Machine-learning estimates for real and hypothetical materials (not calculations):

With ML-r2SCAN, we obtain for hexagonal tin iridium selenide SnIrSe₂ (space group P6̄m2) an E_f of -0.32 eV/atom.
Calculations on Cu2NbCrO4 (space group P-3m1) with ML-r²SCAN+U yield an E_f of -1.84 eV/atom.
Calculations on monoclinic Mg₂As₂O₇ (space group C2/m) with ML-r²SCAN+rVV10 yield an E_f of -2.09 eV/atom.
Calculations on rhombohedral Y₉Mg₉Zn₃Co₁₂Pt₂ (space group R3̄) with ML-r2SCAN yield an E_f of -0.20 eV/atom.
With ML-r²SCAN+rVV10, we obtain for Cs2CeThSe4F2 (space group P21/m) an E_f of -2.49 eV/atom.
Calculations on hexagonal Ba-Sr-Ga-Al compound BaSr₂Ga₂Al₃ (space group P6₃/mmc) with ML-r2SCAN yield an E_f of -0.42 eV/atom.
Calculations on orthorhombic niobium hydride NbH (space group Cmme) with ML-r2SCAN yield an E_f of -0.25 eV/atom.
With ML-r²SCAN+U, we obtain for Sr2Ca2Mn3CoO12 (space group Pm) an E_f of -2.37 eV/atom.